{"formula": "MgZnCu6O8", "sg": "P42/mmc", "xc": "ML-DFT-r2SCAN", "isotopically pure average lattice thermal conductivity at 300 K (r2SCAN, BTE) [W/m-K]": 14.8}
{"formula": "Cu2 S1 Se1 Te1 Zr1", "sg": "No. 12", "xc": "ML-DFT-r2SCAN", "isotopically pure average lattice thermal conductivity at 300 K (r2SCAN, BTE) [W/m-K]": 2.47}
{"formula": "Bi1 F6 Mg1", "sg": "No. 2", "case": "at 300 K", "xc": "ML-r²SCAN+U", "lattice thermal conductivity κ_l in the absence of isotopic disorder [W/m-K]": 2.66}
{"formula": "Cu1 La1 O1 Te1", "sg": "No. 14", "xc": "ML-r²SCAN+rVV10", "isotopically pure average lattice thermal conductivity at 300 K (r2SCAN, BTE) [W/m-K]": 1.93}
{"formula": "Ca2 O7 Te1 Ti1", "sg": "No. 2", "case": "temperature: 300", "xc": "ML-DFT-r2SCAN", "isotopically pure average lattice thermal conductivity at 300 K (r2SCAN, BTE) [W/m-K]": 3.5}
{"formula": "Ba4 S3 Se1", "sg": "No. 65", "case": "at 300 K", "xc": "ML-r²SCAN+rVV10", "lattice thermal conductivity κ_l in the absence of isotopic disorder [W/m-K]": 5.0}
{"formula": "Au1 Cd1 Ge1 N5 Si1 Sn1", "sg": "No. 1", "case": "temperature: 300", "xc": "ML-r²SCAN+rVV10", "isotopically pure average lattice thermal conductivity at 300 K (r2SCAN, BTE) [W/m-K]": 7.5}
{"formula": "TeH28C30IN3", "sg": "No. 118", "case": "temperature: 300", "xc": "ML-DFT-r2SCAN", "isotopically pure average lattice thermal conductivity at 300 K (r2SCAN, BTE) [W/m-K]": 1.06}
{"formula": "Al3 Br1 Li4 O12 Si3", "sg": "No. 218", "case": "at 300 K", "xc": "ML-DFT-r2SCAN", "lattice thermal conductivity κ_l in the absence of isotopic disorder [W/m-K]": 7.4}
{"formula": "Ga2MoO6", "sg": "P42/mnm", "case": "at 300 K", "xc": "ML-DFT-r2SCAN", "lattice thermal conductivity κ_l in the absence of isotopic disorder [W/m-K]": 5.1}
{"formula": "Mg2 Mn5 Sb5 Te15 Zn3", "sg": "No. 8", "xc": "ML-r²SCAN+rVV10", "isotopically pure average lattice thermal conductivity at 300 K (r2SCAN, BTE) [W/m-K]": 2.04}
{"formula": "Ba2 Cl2 Te1", "sg": "No. 164", "xc": "ML-r²SCAN+rVV10", "isotopically pure average lattice thermal conductivity at 300 K (r2SCAN, BTE) [W/m-K]": 2.72}
{"formula": "Sr12InGaN10", "sg": "P2/m", "case": "at 300 K", "xc": "ML-DFT-r2SCAN", "lattice thermal conductivity κ_l in the absence of isotopic disorder [W/m-K]": 2.03}
{"formula": "Mg2InVO6", "sg": "P21/c", "case": "at 300 K", "xc": "ML-DFT-r2SCAN", "lattice thermal conductivity κ_l in the absence of isotopic disorder [W/m-K]": 2.75}
{"formula": "KCuThS3", "sg": "Cmcm", "xc": "ML-r²SCAN+rVV10", "isotopically pure average lattice thermal conductivity at 300 K (r2SCAN, BTE) [W/m-K]": 2.04}
{"formula": "Ag2 Au1 P1 S4", "sg": "No. 42", "xc": "ML-r²SCAN+rVV10", "isotopically pure average lattice thermal conductivity at 300 K (r2SCAN, BTE) [W/m-K]": 0.48}
{"formula": "Fe1 In2 Te4", "sg": "No. 31", "xc": "ML-r²SCAN+rVV10", "isotopically pure average lattice thermal conductivity at 300 K (r2SCAN, BTE) [W/m-K]": 2.49}
{"formula": "Ba1 Se7 Tl4", "sg": "No. 31", "case": "at 300 K", "xc": "ML-r²SCAN+rVV10", "lattice thermal conductivity κ_l in the absence of isotopic disorder [W/m-K]": 0.277}
{"formula": "MnSn2F8", "sg": "C2/m", "case": "at 300 K", "xc": "ML-r²SCAN+U", "lattice thermal conductivity κ_l in the absence of isotopic disorder [W/m-K]": 1.49}
{"formula": "NiSiSe3", "sg": "R-3", "case": "at 300 K", "xc": "ML-r²SCAN+rVV10", "lattice thermal conductivity κ_l in the absence of isotopic disorder [W/m-K]": 10.0}
{"formula": "Cs1 Lu1 Mn1 S3", "sg": "No. 63", "case": "at 300 K", "xc": "ML-r²SCAN+rVV10", "lattice thermal conductivity κ_l in the absence of isotopic disorder [W/m-K]": 2.41}
{"formula": "HClO3", "sg": "P212121", "case": "at 300 K", "xc": "ML-r²SCAN+rVV10", "lattice thermal conductivity κ_l in the absence of isotopic disorder [W/m-K]": 1.66}
{"formula": "O4 Sn2 Zr1", "sg": "No. 135", "xc": "ML-DFT-r2SCAN", "isotopically pure average lattice thermal conductivity at 300 K (r2SCAN, BTE) [W/m-K]": 4.2}
{"formula": "Na3Be2WO6", "sg": "I-42m", "case": "at 300 K", "xc": "ML-r²SCAN+U", "lattice thermal conductivity κ_l in the absence of isotopic disorder [W/m-K]": 4.4}
{"formula": "As3 Cd2 Ge2 P1", "sg": "No. 5", "case": "at 300 K", "xc": "ML-r²SCAN+rVV10", "lattice thermal conductivity κ_l in the absence of isotopic disorder [W/m-K]": 7.3}
{"formula": "Ba9 Br9 N2 P1", "sg": "No. 148", "xc": "ML-DFT-r2SCAN", "isotopically pure average lattice thermal conductivity at 300 K (r2SCAN, BTE) [W/m-K]": 0.64}
{"formula": "NaBC4O8", "sg": "P21/c", "xc": "ML-r²SCAN+rVV10", "isotopically pure average lattice thermal conductivity at 300 K (r2SCAN, BTE) [W/m-K]": 1.39}
{"formula": "Mg2 S1 Se1", "sg": "No. 8", "case": "at 300 K", "xc": "ML-r²SCAN+rVV10", "lattice thermal conductivity κ_l in the absence of isotopic disorder [W/m-K]": 14.5}
{"formula": "Ne2Be3Ge3P10", "sg": "P-1", "case": "temperature: 300", "xc": "ML-DFT-r2SCAN", "isotopically pure average lattice thermal conductivity at 300 K (r2SCAN, BTE) [W/m-K]": 17.7}
{"formula": "K1 O8 S2 Yb1", "sg": "No. 2", "case": "at 300 K", "xc": "ML-DFT-r2SCAN", "lattice thermal conductivity κ_l in the absence of isotopic disorder [W/m-K]": 1.34}
{"formula": "Ca2Al2O5", "sg": "Fmmm", "xc": "ML-DFT-r2SCAN", "isotopically pure average lattice thermal conductivity at 300 K (r2SCAN, BTE) [W/m-K]": 5.8}
{"formula": "fluorcaphite (SrCa4(PO4)3F)", "xc": "ML-DFT-r2SCAN", "isotopically pure average lattice thermal conductivity at 300 K (r2SCAN, BTE) [W/m-K]": 1.42}